Neural-network predictions (not first-principles results)

rhombohedral Ge2Na5 (space group R-3m) / ML-r²SCAN+rVV10 / heat of formation: -0.11 eV atom⁻¹